Properties predicted by machine learning for possibly hypothetical materials (not simulated directly).

Li4RhGa2 (R-3m) was studied in ML-r2SCAN, quasi-harmonic to first order, where its mean linear thermal expansion at 300 K by r2SCAN equals 26.9 10⁻⁶/K.
Within ML-r2SCAN, PN (P63mc) is found to have a mean linear thermal expansion at 300 K of 3.0 ppm/K.
Ca3Tl5 intermetallic (Cmcm, no. 63) was studied in ML-r2SCAN, quasi-harmonic to first order, where its mean linear thermal expansion at 300 K by r2SCAN equals 23.2 10⁻⁶/K.
Within ML-r2SCAN, quasi-harmonic to first order, RbLi2Dy3S6 (P2221) is found to have a mean linear thermal expansion at 300 K by r2SCAN of 15.5 10⁻⁶/K.
Within ML-r2SCAN, quasi-harmonic to first order, Ti2Al intermetallic (P-62m, no. 189) is found to have a mean linear thermal expansion at 300 K by r2SCAN of 8.4 10⁻⁶/K.
Within ML-r2SCAN, neodymium iron silicide (NdFe2Si2) (I4/mmm, no. 139) is found to have a mean linear thermal expansion at 300 K of 9.1 ppm/K.
YbEuFe4As13 (P63/mmc) was studied in ML-r2SCAN, quasi-harmonic to first order, where its mean linear thermal expansion at 300 K by r2SCAN equals 11.4 10⁻⁶/K.
La3VCo4Si3PbN4 (P4/mmm) was studied in ML-r2SCAN, where its mean linear thermal expansion at 300 K equals 9.3 ppm/K.
copper scandium oxide (Cu5ScO4) (Pbcn, no. 60) was studied in ML-r2SCAN, quasi-harmonic to first order, where its mean linear thermal expansion at 300 K by r2SCAN equals 5.0 10⁻⁶/K.
Mn2Co10Si3Ge (P-6, no. 174) was studied in ML-r2SCAN, quasi-harmonic to first order, where its mean linear thermal expansion at 300 K by r2SCAN equals 11.2 10⁻⁶/K.
praseodymium nickel germanide (PrNi2Ge2) (I4/mmm, no. 139) was studied in ML-r2SCAN, quasi-harmonic to first order, where its mean linear thermal expansion at 300 K by r2SCAN equals 12.2 10⁻⁶/K.
Within ML-r2SCAN, barium hafnium tin nitride (Ba6Hf9Sn4N4) (R-3m, no. 166) is found to have a mean linear thermal expansion at 300 K of 10.3 ppm/K.
Within ML-r2SCAN, quasi-harmonic to first order, NiGa2O4 (Imm2) is found to have a mean linear thermal expansion at 300 K by r2SCAN of 5.3 10⁻⁶/K.
strontium hafnium oxide (Sr3Hf2O7) (I41/a, no. 88) was studied in ML-r2SCAN, quasi-harmonic to first order, where its mean linear thermal expansion at 300 K by r2SCAN equals 8.2 10⁻⁶/K.
Within ML-r2SCAN, quasi-harmonic to first order, Ba6Al3Ga5Mo9N16 (R-3c, no. 167) is found to have a mean linear thermal expansion at 300 K by r2SCAN of 7.2 10⁻⁶/K.
Within ML-r2SCAN, TlAs2O6 (Cmcm, no. 63) is found to have a mean linear thermal expansion at 300 K of 10.7 ppm/K.
Within ML-r2SCAN, quasi-harmonic to first order, SrYRh6B4 (Pmmm) is found to have a mean linear thermal expansion at 300 K by r2SCAN of 8.7 10⁻⁶/K.
Within ML-r2SCAN, SiTc2As (P-1, no. 2) is found to have a mean linear thermal expansion at 300 K of 6.7 ppm/K.
Within ML-r2SCAN, quasi-harmonic to first order, calcium rhodium boride (Ca2Rh6B) (Fm-3m, no. 225) is found to have a mean linear thermal expansion at 300 K by r2SCAN of 10.2 10⁻⁶/K.
YV2Si2Tc4Pd2 (P4/mmm, no. 123) was studied in ML-r2SCAN, where its mean linear thermal expansion at 300 K equals 7.8 ppm/K.
manganese iron germanide (MnFeGe) (P-3m1, no. 164) was studied in ML-r2SCAN, where its mean linear thermal expansion at 300 K equals 18.3 ppm/K.
MnSbAsSe (R3m) was studied in ML-r2SCAN, where its mean linear thermal expansion at 300 K equals 9.5 ppm/K.
Within ML-r2SCAN, quasi-harmonic to first order, Tm3CuTe5 (Cmcm) is found to have a mean linear thermal expansion at 300 K by r2SCAN of 13.6 10⁻⁶/K.
Y2CuPt3 intermetallic (P63/mmc, no. 194) was studied in ML-r2SCAN, where its mean linear thermal expansion at 300 K equals 11.0 ppm/K.